Neural-network predictions (not first-principles results):

[ML-r2SCAN+rVV10] LiCaSb in Pnma: modulus of rigidity (G) = 32.0 GPa
[ML-r2SCAN meta-GGA] Br₂CaCl₄Gd₂NaO₅Y₃ in Cm, No. 8: modulus of rigidity (G) = 16.2 GPa